Estimates from a network trained on simulations for materials that may not exist (not calculations).

[ML-DFT (r2SCAN)] rhombohedral Zr2WRe3 (R-3, rhombohedral), W–Zr antisite pair, charge: 0: energy cost of swapping two nearby atoms = 1.61 eV
[ML-DFT (r2SCAN)] hexagonal Al2Cd6In16Cu6Pd7 (P-62m, hexagonal), In–Pd antisite pair, charge: 0: energy cost of swapping two nearby atoms = 0.85 eV
[ML-DFT (r2SCAN)] Be2SnSiP4 (I-4), Sn and Si on each other's sites, charge: 0: energy cost of swapping two nearby atoms = 0.07 eV
[ML-DFT (r2SCAN)] monoclinic Mg3TcN4 (C2/m, monoclinic), Tc–Mg antisite pair, charge: 0: energy cost of swapping two nearby atoms = 1.88 eV